Surrogate-model predictions

- P6/mmm TiB2(10-12) covered by Pm-3m TbZn(110): ML-r2SCAN+rVV10 W_sep 3.17 J m⁻²
- Pnma P2O5(100) covered by P6/mmm VB2(10-11): ML-r2SCAN+rVV10 (remark: this method failed a lab check: work of separation) W_sep 0.4 J m⁻²